Mn3RhAs4 in P2/m; ML-DFT-r2SCAN; ΔHf -0.4 eV per atom
HfV2Cu7SiMo6 in P-1; ML-DFT-r2SCAN; ΔHf -0.1 eV per atom